Estimates, from a fitted model

Columns: ML-estimated formation enthalpy [eV/at.]; ML-estimated bulk modulus [GPa]; ML-estimated atomic volume [Å³]; ML-estimated shear modulus G [GPa]; ML-estimated Young's modulus [GPa]
SrMgPdF8 = -2.83 45 13.49 25.2 65
SeH8O8 = -0.90 15 9.82 7.5 19
InSe2 = -0.47 32 26.1 15.6 40
Al11Cr4 = -0.16 110 14.38 76 180
RbTl3CuF6 = -2.02 31 18.82 12.9 34
CdCu = -0.04 100 15.72 28.7 76
Rb6Eu2Hf3I4Br18 = -1.88 13 36.7 6.8 17
Rb2MgBr4 = -1.99 17 34.4 8.3 21